Rough figures, taken from calculations and perturbed at random

approximate HSE06 gives a complex of Si on the Hf sublattice and the Ta-on-Hf substitution at nearest-neighbour separation in HfO2 (Pca21) a E(+2/+1) − E_VBM of 0.87 eV.